Surrogate-model predictions

estimated r2SCAN+rVV10 gives a SiO$_{2}$ (001) (P4$_{3}$2$_{1}$2)/CaMoO$_{4}$ (001) (I4$_{1}$/a) stack a W$_{sep}$ of 2.15 J/m^2.
estimated r2SCAN+rVV10 gives a GeAsSe (001) (Pnna)/BaS (100) (Fm-3m) stack a W$_{sep}$ of 0.37 J/m^2.